ML-r2SCAN gives Tm2Fe2Cr (P4/mbm) a bulk modulus K of 76 GPa.
ML-r2SCAN+rVV10 predicts that CsSmO2 (0001) [R-3m] covered by monoclinic TaSb2 (10-1) (remark: this method failed a lab check) has an interfacial work of separation of 0.37 J m⁻².
ML-r2SCAN+rVV10 with HSE06 band edges predicts that 1L-Bi2Se3 contacted by ZrSiSe (remark: this method failed a lab check) has a ΦBn of -0.42 eV.
ML-r2SCAN gives the Pd3Sn–InAlP2 (001) interface an interface energy per unit area of 0.53 J m⁻².
ML-LDA gives Nb3NiGe4 (Pmmm) a shear modulus of 87 GPa.
ML-r2SCAN predicts that a crystalline MoWC2 gate electrode on a-HfO2, with 4.5 interfacial O atoms per nm² (remark: a learned potential made the glass; this method failed a lab check) has an effective work function (EWF) of 4.55 eV.
ML-r2SCAN predicts that La4PdIn8 (Pmm2) has an ωp of 2.79 eV.
ML-HSE06 with spin–orbit coupling predicts that the Al0.8125Ga0.1875P/GaAs0.875Sb0.125 interface grown on InP(001) (remark: this method failed a lab check) has a conduction band offset ΔEc (positive if lower in Al0.8125Ga0.1875P) of -0.08 eV.
an ML model of a dielectric-dependent hybrid with spin–orbit coupling gives the Ba0.5Sr0.5HfO3/K0.5Ag0.5SbO3 interface grown on NdScO3(001) (remark: this method failed a lab check) a conduction band offset ΔEc (positive if lower in Ba0.5Sr0.5HfO3) of -3.88 eV.
ML-r2SCAN+rVV10 gives AgMg(110) on CaMoO4(001) (scheelite structure) (remark: this method failed a lab check) an interfacial work of separation of 0.76 J m⁻².
ML-r2SCAN+rVV10 gives Fm-3m Co2FeSi(111) on P-3m1 MgI2(0001) (remark: this method failed a lab check) an interfacial work of separation of 0.51 J m⁻².
ML-r2SCAN with HSE06 band edges gives a Br_O center in SnTiCa2Si2O10 (P-1) (remark: further charges may be stable) a (+/0) donor level above the valence band of 3.96 eV.
ML-r2SCAN gives Sr2MnCa3 (Cm) an ωp of 1.98 eV.
ML-r2SCAN gives a pair of Al_Ga and Ga_Al antisite defects in ordered Ga0.25Al0.75N (P-43m) (charge: 0) a defect formation energy E_form of a closely spaced antisite pair of -0.01 eV.
ML-r2SCAN predicts that AuLaCa(0001) (P-62m) has a work function Φ of 2.66 eV.
an ML model of a dielectric-dependent hybrid with spin–orbit coupling predicts that the AgTa0.75Nb0.25O3/KNbO3 interface grown on LaScO3(001) (remark: this method failed a lab check) has a valence band offset ΔEv (positive if lower in KNbO3) of 0.36 eV.
ML-r2SCANh gives ZnAg2GeSe4 (Pc) a static εr of 9.9.
ML-r2SCAN+rVV10 predicts that La4Te3Ba(0001) (R-3m) has a work function Φ of 2.77 eV.
ML-r2SCAN predicts that Y2Zn5NiAu3 (P-4m2) has a ΔEf of -0.48 eV atom⁻¹.
ML-r2SCAN predicts that the (100) surface of MnS2 (Pa-3) has an ionization potential of 5.15 eV.
ML-r2SCAN+U predicts that CrTlO2 (P6_3/mmc) has an αV/3 at room temperature of 9.9 ppm/K.
ML-r2SCAN+rVV10 predicts that Ca2BaRb3Cl9 (P-3m1) has a ΔEf of -2.61 eV atom⁻¹.
ML-r2SCAN+rVV10 gives Ru4Si5O20 (C2) an electron effective mass of 6.9 m₀.
ML-HSE06 predicts that amorphous Si61Ti39 oxynitride with 7% N (remark: a learned potential made the glass) has a predicted electronic band gap taking tail states into account of 3.78 eV.
ML-r2SCAN predicts that Pt17Zr2(11-20) (R-3m) has a fluorine adsorption energy calculated with the r²SCAN functional of -1.02 eV.
ML-r2SCAN with HSE06's shift gives amorphous Ge50Sn13S23Te14 (remark: a learned potential made the glass; this method failed a lab check) a predicted optical band gap Eg from the Tauc plot of 0.46 eV.
ML-r2SCAN gives Cu4Si3Ag4As3 (Cm) a predicted band gap of 0.00 eV.
ML-r2SCAN gives amorphous Ni78B17Si5 (remark: a learned potential made the glass) a density ρ of 8.30 g/cm³.
ML-r2SCAN+rVV10 gives Pb (001) deposited on HfN (110) (remark: this method failed a lab check) an interfacial work of separation of 1.79 J m⁻².
ML-HSE06 with spin–orbit coupling predicts that the In0.5625Ga0.4375As/In0.0625Ga0.9375As0.0625Sb0.9375 interface grown on InAs0.4375P0.5625(110) (remark: this method failed a lab check) has a conduction band offset ΔEc (positive if lower in In0.5625Ga0.4375As) of 0.85 eV.
ML-r2SCAN+rVV10 with HSE06 band edges gives an orthorhombic YGe (001)/tetragonal InGaSb2 (001) [zincblende (100)] stack (remark: this method failed a lab check) a ΦBn of 0.07 eV.
ML-r2SCAN+rVV10 gives a-Bi0.46Ti0.31Pb0.23O1.54 (remark: a learned potential made the glass) an E of 48.7 GPa.